Surrogate-model predictions (not first-principles results)

We ran ML-r2SCAN+rVV10 with HSE06 band edges on Pb replacing Bi (Pb_Bi) in AgBi2Se3Cl [P2_1/m] (remark: further charges may be stable) and found that its (0/1−) level relative to the valence band maximum is 0.00 eV.
When the (01-1) face of Cs3La3Y2ZnPo10 [P1] is calculated with ML-r2SCAN+rVV10, the VBM depth below vacuum is 4.28 eV.
When the (001) face of Zr2RhAu3 [P4mm] is calculated with ML-r2SCAN meta-GGA, the E_vac − EF is 4.89 eV.
When Sr3Al2O6 [I4/mmm] (evaluated at temperature T = 300 K) is calculated with ML-r2SCAN meta-GGA, the isotopically pure κph is 8.7 W/m·K.
When Cs6Rb4Se3S2Br20 [I4/mmm] is calculated with ML-r2SCAN+rVV10, the formation energy is -1.24 eV atom⁻¹.
When the (102) face of MgBeS2 [I-42d] (from the bulk band edges) is calculated with ML-HSE06 hybrid DFT, the VBM depth below vacuum is 7.03 eV.
We ran ML-r2SCAN meta-GGA on the (110) surface of Sr12AlIn7Pd16 [Pmn21] and found that its E_vac − EF is 2.83 eV.
When ordered Zr0.125Ti0.875O2 [Immm] is calculated with ML-r2SCAN meta-GGA, the G is 101 GPa.
We ran ML-r2SCAN+rVV10 with HSE06 band edges on a TiW(100) [bcc (100)]/RbSmS2(10-11) Schottky contact, fit 2 (remark: this method failed a lab check; 4f levels left out) and found that its electron Schottky barrier is 0.29 eV.
When Cmce BaSiN2(010) on Fm-3m Ar(111) is calculated with ML-r2SCAN+rVV10 with HSE06 band edges, the valence band lineup (BaSiN2 measured from Ar) is 7.04 eV.
We ran ML-r2SCAN meta-GGA on melt-quenched amorphous cobalt-boron-carbon (68 at.% Co, 28 at.% B and 4 at.% C) (remark: a learned potential made the glass; the modulus is about 15% above a fully relaxed glass's) and found that its elastic modulus (E) is 203 GPa.
When KOSe3 [P21/m] is calculated with ML-r2SCAN+rVV10, the formation energy is -0.70 eV atom⁻¹.
We ran ML-r2SCAN+rVV10 on P4/mmm BaNb7O9(001) on Fm-3m LiI(111) (remark: this method failed a lab check) and found that its W_sep is 0.68 J/m2.
When a GaAs1−xSbx (x = 0.4375)/InxAl1−xAs (x = 0.375) heterostructure, strained to GaAs0.625Sb0.375 (001) is calculated with ML-HSE06 + spin-orbit coupling (remark: this method failed a lab check), the conduction band lineup (In0.375Al0.625As measured from GaAs0.5625Sb0.4375) is 0.22 eV.
When MnCdSbWO6 [P4/nmm] is calculated with ML-HSE06, on the structure from r2SCAN+U, the ε∞ (HSE06) is 5.29.
We ran ML-r2SCAN+U on Mg5Ni3O8 [R-3m] and found that its estimated band gap Eg is 3.97 eV.
When Si in the Pd matrix (T = 900 K) is calculated with ML-r2SCAN meta-GGA, the segregation free energy at grain boundaries (ΔF_seg) is -0.91 eV.
We ran ML-HSE06 hybrid DFT on a Cu monovacancy (V_Cu) in CuYS2 [I-42d] (remark: further charges may be stable) and found that its (0/1−) level relative to the valence band maximum is 0.11 eV.
When As replacing Si (As_Si) in CuSi2P3 [Cc] is calculated with ML-r2SCAN with HSE06 band edges (remark: further charges may be stable), the (1+/0) level relative to the valence band maximum is 0.85 eV.
When amorphous SiO2/HfO2 with an oxide layer of 50% Mo and 50% Ge is calculated with ML-r2SCAN meta-GGA (remark: a learned potential made the glass; this method failed a lab check; the HfO2 is largely crystalline), the change in threshold voltage is -0.181 V.
When Pb3GeS4 [Pmmm] is calculated with ML-r2SCAN and r2SCAN+rVV10, the static k value is 201.
We ran ML-r2SCAN+rVV10 on a LuPd(110)/Ca4P2O(110) stack (remark: this method failed a lab check) and found that its W_sep is 1.14 J/m2.
When the (100) face of Ti2GaN [Ibam] is calculated with ML-RPBE, the carbon adsorption energy calculated with the RPBE functional is 1.66 eV.
We ran ML-r2SCAN meta-GGA on Rh at infinite dilution in Y [Im-3m] and found that its heat of solution with respect to the pure elemental solute is -1.02 eV.